Note: every value here is a machine-learned estimate of the named method's result; none was calculated or measured. Some random noise has been added.

At the ML-predicted r2SCAN+rVV10 level, the work of adhesion (energy per area to part the interface into relaxed surfaces, leaving the impurity where the energy is lower) for Rh(111) bonded to CoSi(001) (FeSi structure) with 8.4 atoms/nm² of O in between (remark: this method has passed no lab check, and failed one on pairs that react) is about 2.24 J/m².
Checked the ML-predicted HSE06 trap binding energy (last interstitial only, all species neutral, positive if trapped) for the MgV cluster in germanium with interstitial Ti attached and got 2.1 eV.
The value we adopt for the ML-predicted r2SCAN interfacial dopant segregation energy of Be occupying one Si site where HfGe2 (C49) meets Si(001) (remark: an idealized interface) is -1.3 eV.
The ML-predicted HSE06 prediction for the neutral complex binding energy of zinc-blende ZnSe containing Ge occupying one Zn site and Ta at an interstitial site as nearest neighbours is 2.1 eV.
Based on ML-predicted HSE06, the neutral-pair binding energy for the 1NN complex of one La atom in place of a host Mo atom with Pd occupying one Mo site in bulk 2H-MoS2 is estimated at 1.0 eV.
If you need the neutral-state binding energy for N at an interstitial site adjacent to Cu at an interstitial site in bixbyite Sc2O3, ML-predicted HSE06 gives about 4.1 eV.
Within the ML-predicted r2SCAN+rVV10 approximation, the film-substrate work of separation (including relaxation, with the impurity remaining on the surface where it is more stable) for an overlayer of Sr(001) on BaO-ended cubic perovskite-type BaZrO3(001) with H at a dose of 2.8e14 cm^-2 at the buried interface (remark: this method failed a lab check: a work of adhesion's change between two substrates) takes the value 0.73 J/m².
Entry for Mo at an interstitial site bound to the vacancy-centred N4V cluster in germanium (remark: all defects neutral): ML-predicted HSE06 binding energy of the added interstitial = about 1.33 eV.
ML-predicted r2SCAN puts the interfacial dopant segregation energy for Sn on the Ge sublattice at the interface of Ge(001) with an overlayer of amorphous Zr0.8Sc0.2O1.9 (remark: an idealized interface; a learned potential made the glass) at -0.3 eV.
